# Predictions of a model fitted to DFT for possibly hypothetical materials (not simulated directly)

We ran ML-r2SCAN shifted to the HSE06 gap on KGa(SeO3)2 in No. 186 and found that its birefringence value (Δn) at λ = 589 nm is 0.110.